Estimates, from a fitted model

# ML-estimated in-plane lattice constant [Angstrom]; ML-estimated Debye temperature [K]; ML-estimated linear thermal expansion coefficient [10⁻⁶/K]; ML-estimated highest optical phonon frequency [meV]
Na2BaCrF7 (#152) is 6.84, 339, 22.0, 71.2
Fe21Ca6O2 (#225) is 7.20, 369, 14.3, 47.8
MnPt2.01Pd2.99P (P4/mmm) is 3.773, 256, 11.8, 40.5
HoTiO4 (#141) is 7.31, 463, 6.1, 101
TmZnGaO4 (R-3m) is 3.503, 454, 7.2, 85.5
Zn0.75Cd0.25Te (F-43m) is 6.182, 204, 7.9, 22.9
MgZnW3Se8 (#186) is 7.36, 246, 9.6, 42.5
CaCu1.75P1.4Si0.6 (#139) is 4.196, 375, 13.9, 54.4
RbZnAs (#129) is 4.286, 237, 22.6, 27.6
YCu6.85Ga5.15 (#139) is 7.35, 350, 16.9, 32.9
Sr0.92Ru3.88Rh0.12Sb12.04 (#204) is 9.51, 265, 10.8, 29.1
TmBa2B (#180) is 5.528, 125, 16.4, 42.5
GdNi2.42Rh0.58 (R-3m) is 4.963, 298, 11.2, 33.7
Pd0.89Pt0.11 (#225) is 5.598, 272, 11.4, 27.3
Cu3Sb0.61Sn0.39S4 (#121) is 6.010, 291, 9.9, 44.0
Sr0.94Mn1.6Te0.4O6 (#149) is 6.047, 386, 8.7, 99.4